formula; method; remark; electron barrier height [eV]
WB2 on 6H-SiC(0001); ML-r2SCAN with HSE06 band edges; this method failed a lab check; 0.69
H-terminated diamond(111) covered by Zr2Pd; ML-r2SCAN with HSE06 band edges; this method failed a lab check; 4.34
Ge(111) covered by LaS; ML-r2SCAN with HSE06 band edges; this method failed a lab check; 0.59
Si(111) covered by Ta2C, with Er segregation; ML-r2SCAN with HSE06 band edges; "this method failed a lab check; 4f levels left out"; 0.27
Sc2Sb on 3C-SiC(001); ML-r2SCAN with HSE06 band edges; this method failed a lab check; 0.24
SnP3 on AlN(0001); ML-r2SCAN with HSE06 band edges; this method failed a lab check; 2.11
InGaAs2(001) covered by ZrIr3; ML-r2SCAN with HSE06 band edges; this method failed a lab check; -0.06
diamond(001) covered by YNi; ML-r2SCAN with HSE06 band edges; this method failed a lab check; 4.31
AlN(0001) covered by HfSi; ML-r2SCAN with HSE06 band edges; this method failed a lab check; 2.54
GaSb(001) covered by YIr; ML-r2SCAN with HSE06 band edges; this method failed a lab check; 0.14
InGaAs2(001) covered by HfGa3; ML-r2SCAN with HSE06 band edges; this method failed a lab check; -0.12
AlN(000-1) covered by MgIn; ML-r2SCAN with HSE06 band edges; this method failed a lab check; 1.83
diamond(001) covered by PtGa2; ML-r2SCAN with HSE06 band edges; this method failed a lab check; 4.75
YGe on InGaAs2(110); ML-r2SCAN with HSE06 band edges; this method failed a lab check; -0.20
4H-SiC(0001) covered by V; ML-r2SCAN with HSE06 band edges; this method failed a lab check; 1.02
ZrRuSi on Ge(110); ML-r2SCAN with HSE06 band edges; this method failed a lab check; 0.46
β-Ga2O3(100) covered by BaGe; ML-r2SCAN with HSE06 band edges; this method failed a lab check; -0.03
SiGe(001) covered by PtGe2; ML-r2SCAN with HSE06 band edges; this method failed a lab check; 0.87
InAlP2(001) covered by PdCu3; ML-r2SCAN with HSE06 band edges; this method failed a lab check; 1.15
PtGe on AlGaAs2(001); ML-r2SCAN with HSE06 band edges; this method failed a lab check; 1.00
ZnSe(001) covered by TaPd3; ML-r2SCAN with HSE06 band edges; this method failed a lab check; 1.22
Si(111) covered by Ca2N; ML-r2SCAN with HSE06 band edges; this method failed a lab check; 0.63
GaSb(001) covered by PdCu3; ML-r2SCAN with HSE06 band edges; this method failed a lab check; 0.36
GaN(0001) covered by CrPt3; ML-r2SCAN with HSE06 band edges; this method failed a lab check; 1.48